Estimates, from a fitted model

# ML-estimated ionization potential [electronvolts]; ML-estimated band gap [eV]; ML-estimated melting point [K]; ML-estimated volume per atom [Å³]
Tb2Se2O: 5.7, 2.2, 1887, 21.5
CsK1.9Rb0.1Sb: 2.1, 1.1, 895, 40.5
K12BaZn3AgP7: 2.3, 1.4, 999, 30.2
Ba2CaP2: 3.2, 1.7, 1554, 32.5
BaSrSeBr: 4.3, 2.5, 1482, 33.6
SeO: 7.3, 3.1, 496, 18.76
Se2C: 6.6, 3.1, 288, 29.3
Te3PCo: 5.1, 0.68, 896, 25.8